A fitted model's guesses for known or invented materials (not simulated directly):

ML-r2SCAN+rVV10 run on F-43m CdSe(111)A on R-3m Bi2Te2S(0001) (remark: this method failed a lab check) finished: interface separation energy = 0.33 J/m2
ML-r2SCAN+rVV10 run on rhombohedral B6P(10-11) deposited on monoclinic ScAl3N4(010) [wurtzite (11-20)], fit 2 (remark: this method failed a lab check) finished: interface separation energy = 2.64 J/m2
ML-r2SCAN+rVV10 run on hexagonal MoS2(0001) deposited on triclinic HfZrO4(110) [baddeleyite (110)] (remark: this method failed a lab check) finished: interface separation energy = 0.50 J/m2
ML-r2SCAN+rVV10 run on bcc Na(110) deposited on TiSi2(010) (Fddd) (remark: this method failed a lab check) finished: interface separation energy = 1.12 J/m2
ML-r2SCAN+rVV10 run on orthorhombic CoB(110) deposited on half-Heusler LiAlGe(110) (remark: this method failed a lab check) finished: interface separation energy = 2.69 J/m2
ML-r2SCAN+rVV10 run on fcc Cu(111) deposited on monoclinic Zn3Mo2O9(001) (remark: this method failed a lab check) finished: interface separation energy = 0.96 J/m2
ML-r2SCAN+rVV10 run on cubic KMgF3(100) deposited on orthorhombic Sr2Ta2O7(010), fit 2 (remark: this method failed a lab check) finished: interface separation energy = 0.88 J/m2
ML-r2SCAN+rVV10 run on fcc Al(111) deposited on monoclinic InTaO4(010) (remark: this method failed a lab check) finished: interface separation energy = 1.56 J/m2
ML-r2SCAN+rVV10 run on P63/mmc MnSb(10-11) on R-3m YOF(0001) (remark: this method failed a lab check) finished: interface separation energy = 0.53 J/m2
ML-r2SCAN+rVV10 run on tetragonal GeO2(110) deposited on monoclinic Y2SiO5(11-1) (remark: this method failed a lab check) finished: interface separation energy = 1.29 J/m2
ML-r2SCAN+rVV10 run on eulytite-type Bi4Ge3O12(110) deposited on orthorhombic Sr3GeO(100) (remark: this method failed a lab check) finished: interface separation energy = 2.14 J/m2
ML-r2SCAN+rVV10 run on cubic NaBr(100) deposited on monoclinic Zn2V2O7(021), fit 3 (remark: this method failed a lab check) finished: interface separation energy = 0.39 J/m2
ML-r2SCAN+rVV10 run on trigonal SrMg2N2(0001) deposited on cubic NaCl(100), fit 2 (remark: this method failed a lab check) finished: interface separation energy = 0.36 J/m2
ML-r2SCAN+rVV10 run on R-3m SrZrN2(10-14) on Immm CsS(011), fit 4 (remark: this method failed a lab check) finished: interface separation energy = 0.38 J/m2
ML-r2SCAN+rVV10 run on hexagonal VB2(10-12) deposited on GeSb2Se4(0001) (R-3m), fit 2 (remark: this method failed a lab check) finished: interface separation energy = 2.00 J/m2
ML-r2SCAN+rVV10 run on tetragonal CuAl2(110) deposited on perovskite SrBiO3(010) (remark: this method failed a lab check) finished: interface separation energy = 3.33 J/m2